compound & space group & system & functional & remark & result \\
\hline
Sr11ZnGa3Cu2Au & R3m & - & ML-r2SCAN & - & bulk elastic modulus 24 GPa \\
SbOsSiO$_{5}$ & C2/c, No. 15 & (100) face & ML-r2SCAN & - & surface energy per unit area 0.7 J m⁻² \\
Zr$_{2}$HfSe$_{6}$ & P-3m1, No. 164 & - & ML-r2SCAN & - & high-frequency dielectric constant ε$_{∞}$ (r2SCAN) 10 \\
silver/aluminum nitride (0001) & - & - & ML-r2SCAN & - & interfacial energy γ 2.2 J m⁻² \\
RuTa4Te4 & C2/c & (100) surface & ML-RPBE & - & ΔE_H (RPBE) 0.1 eV \\
amorphous Al59Si23Mg13Ti5 oxide & - & - & ML-r2SCAN & a learned potential made the glass & predicted electronic band gap taking tail states into account 3.4 eV \\
ZnGeN2 & Pna21 & Zn migration by the interstitial mechanism, charge: 2, path: the easiest & ML-HSE06 on a learned potential's paths & - & diffusion barrier 0.3 eV \\
Na4Zn2GeSi & Amm2 & - & ML-HSE06 & - & predicted VBM–CBM gap 0.2 eV \\
Al$_{6}$Hf$_{6}$N & Fd-3m, No. 227 & - & ML-r2SCAN & - & bulk elastic modulus 140 GPa \\
Co$_{3}$Zn$_{3}$O$_{8}$ & C2/m, No. 12 & - & ML-r2SCAN+U & - & m$_{e}$* 3 m0 \\
C4H8AgFN8 & P-1, no. 2 & - & ML-r2SCAN and r2SCAN+rVV10 & - & total (electronic + ionic) dielectric constant 4.8 \\
Hf2ORuSb2 & I-42d & - & ML-r2SCAN & - & m$_{h}$* 0.7 m0 \\
scandium(0001)/Hf-terminated strontium hafnate (101) stack & - & - & ML-r2SCAN+rVV10 with HSE06 band edges & - & electron barrier height 1.2 eV \\
GeV$_{2}$Br$_{6}$ & Pcc2, No. 27 & - & ML-r2SCAN+rVV10 & - & bulk elastic modulus 19 GPa \\
Pm-3m potassium magnesium hydride (110)/P6$_{3}$/mmc SrIn$_{2}$P$_{2}$(0001) interface, lattice match 2 & - & - & ML-r2SCAN+rVV10 with HSE06 band edges & - & E$_{v}$(film) - E$_{v}$(substrate) -2.6 eV \\
P4/nmm TaMoN(001)/R-3m SnSb$_{2}$Te$_{4}$(0001) & - & - & ML-r2SCAN+rVV10 & this method failed a lab check & work of separation W$_{sep}$ 0.8 J m⁻² \\